# Approximate values from a learned model for materials that may not exist

Calculations on C12H8KN4O2 [P21, monoclinic] with ML-DFT-HSE06 yield an estimated band gap of 2.5 eV.
With ML-DFT-HSE06, we obtain for Al3O4F2 [C2/m, monoclinic] an estimated band gap of 3.9 eV.